Learned estimates of DFT results for real and hypothetical materials (not calculations).

Hf4Mn4GaCo12Au3 (space group R-3m, no. 166) by ML-DFT-r2SCAN => magnitude of the spin polarization at the Fermi level 8.1 %
TaNbCo12Ni2 (space group P-3m1, no. 164) by ML-DFT-r2SCAN => magnitude of the spin polarization at the Fermi level 54.5 %